{"formula": "rhombohedral perovskite-structured LaAlO₃ (10−10) with a Rh (111) overlayer", "xc": "ML-r2SCAN+rVV10", "remark": "this method failed a lab check", "work of separation [J/m²]": 1.25}
{"formula": "AuCu₃VSrO₆", "sg": "C2/m", "case": "T = 300 K", "xc": "ML-r2SCAN", "isotopically pure lattice thermal conductivity [W/(m K)]": 3.4}